Approximate values: calculated results with some random noise added.

With the approximate HSE06 with spin–orbit coupling functional, the segregation energy relative to the bulk for sample 17 of the junction between amorphous Ti₀.₅₀(Si,Ge)0.50 and the underlying Si₀.₅Ge₀.₅ with one As atom in an interstice of the film (site 3, coordination shell of 3 Ti, 2 Ge and 2 Si) works out to about -0.80 eV.
For a system consisting of Ge in place of Ga or In at the interface of In0.25Ga0.75As on GaAs(001) (0.78×10¹⁴ per cm²), the approximate DFT (r2SCAN) bulk-to-interface segregation energy ΔE_seg (GaAs bulk reference) is about -0.1 eV.
Next is a boron–boron defect pair (B_{Si}–B_{Si}) in sinoite (disilicon dinitride oxide) (remark: the host may rearrange around B_Si–B_Si(0)), where approximate hybrid DFT (HSE06) puts the pair binding energy (neutral pair from neutral constituents, > 0 is attractive) at 1.45 eV.
At the approximate hybrid DFT (HSE06) level, the pair binding energy (neutral pair from neutral constituents, > 0 is attractive) for an oxygen–tellurium defect pair (O_{As}–Te_{As}) in zinc-blende gallium(III) arsenide (F-43m) (remark: the host may rearrange around O_As–Te_As(0)) is about 1.10 eV.
Within the approximate r2SCAN (VASP, on a learned potential's structure, cutoff ev: 450, mesh ang: 32) approximation, the mean segregation energy ΔE_seg per point defect for a Σ = 11 (113) CSL boundary in copper modeled in a 3-fold cell with one C atom in void 1 and another in void 3 takes the value about -0.42 eV.
The predicted bulk-to-interface segregation energy ΔE_seg (GaAs bulk reference) for O substituting for As or P at the In₀.₅Ga₀.₅P/GaAs(001) interface (incorporated dose: 1.56x10^14 at/cm2), using approximate DFT (r2SCAN), is about -0.50 eV.
Question: For carbon replacing lanthanum in A-lanthanum(III) oxide (remark: C_La(-5) may not be converged; C_La can rearrange into a lower defect; the host may rearrange around C_La(-5); the host may rearrange around C_La(-4)), what is the (4-/5-) transition level above the valence band in approximate DFT (r2SCAN)? Answer: about 4.2 eV.
